It is well established that the ML-estimated lattice constant a of EuTiPF (P4/nmm) is 4.20 Å.
Caption: Sr$_{0.2}$Fe$_{0.8}$Al$_2$O$_4$ (Fd$\bar{3}$m, cubic) unit cell. ML-estimated lattice constant: 10.77 Å.
The ML-estimated lattice constant of Na3Co3Sb4 [I-43d] is 0.557 nm at ambient temperature.